Provenance: each value below was estimated by a machine-learned model emulating the named method, and none was calculated or measured. Some random noise has been added.

Note that the estimated DFT-r2SCAN dopant segregation energy (positive if the dopant prefers the semiconductor interior to every interface site) for Al substituting for Si at the interface between amorphous SnO₂ and Si(001) (remark: an idealized interface; a learned potential made the glass) is -1.75 eV.
The predicted segregation energy for the As-on-Si substitution at the interface of SiGe(110) with an overlayer of YSi (remark: an idealized interface), using estimated DFT-r2SCAN, is -0.59 eV.
For reference, the estimated DFT-r2SCAN segregation energy (best interface site versus semiconductor bulk, negative values favour pile-up) for the Mn₅Ge₃/SiGe(110) heterointerface hosting substitutional Bi (remark: an idealized interface) is -1.2 eV.
For Li at an interstitial site where Sc (hcp) meets SiGe(110) (remark: an idealized interface), the solute segregation energy (energy with the dopant at its preferred interface site less that with it in the semiconductor) at the estimated DFT-r2SCAN level of theory is -0.83 eV.
Estimated best-site segregation energy (interface minus semiconductor interior) for one Zr atom in an interstitial position at the interface of PdGa (relaxed from COD 8103055) on Si(110) (remark: an idealized interface) (estimated DFT-r2SCAN): about -2.2 eV.
The estimated DFT-r2SCAN functional places the segregation energy (final minus initial energy as the dopant leaves the semiconductor interior for the best interface site) for Be occupying one Si site at the buried interface of PtIn₂ (relaxed from COD 9009697)-covered Si(111) (remark: an idealized interface) at about -1.8 eV.
According to estimated DFT-r2SCAN, the segregation energy (dopant energy at the best interface site minus that inside the semiconductor) for an interstitial Fe atom at the interface that Si(001) forms with Hf₅Ge₃ (Mn5Si3 type) (remark: an idealized interface) equals about -2.85 eV.
